We used a machine-learned model to estimate what the named method would give for every value below; these are not calculations or measurements. Some random noise has been added.

The ML-predicted hybrid DFT (HSE06) data give the overall cluster binding energy (all species neutral, positive when more stable than the fully separated parts) for a vacancy with four P on neighbouring lattice sites in diamond-cubic Ge (Fd-3m) as 5.44 eV.
Property: best-site segregation energy; system: substitutional aluminum at the Pt3Ga (relaxed from COD 1523390)/silicon(001) interface (remark: an idealized interface); ML-predicted DFT (r2SCAN) value: about -2.09 eV.
In the case of indium on the Si sublattice placed at the Gd3Si5-on-SiGe(110) interface (remark: an idealized interface), the interfacial segregation energy (energy at the preferred interface site, taking the semiconductor interior as zero) from ML-predicted DFT (r2SCAN) is -1.0 eV.
The table lists the ML-predicted DFT (r2SCAN) work of separation (relaxed, with the impurity staying on whichever surface gives the lower energy) for iridium(111) in contact with calcium stannate (001) across an interface containing oxygen at a coverage of 0.57 ML (remark: not checked against measurements) as 0.27 J/m².
For Re on Si's site next to interstitial Sc in diamond cubic Si (Fd-3m), the pair binding energy (neutral pair from neutral constituents, energy cost of separating the pair) at the ML-predicted hybrid DFT (HSE06) level of theory is 1.7 eV.
The ML-predicted r2SCAN+rVV10 value of the relaxed separation work for the gold(001)/PtCoO2(01-12) boundary decorated with hydrogen at an areal density of 2.3 nm^-2 (remark: this method has passed no lab check, and failed one on pairs that react) is 1.6 J/m².
The entry for an interface between platinum and silicon(111) containing one zinc atom in an interstitial position (remark: an idealized interface) records the ML-predicted DFT (r2SCAN) minimum segregation energy (interface minus semiconductor interior, at the most favourable site) as -3.3 eV.
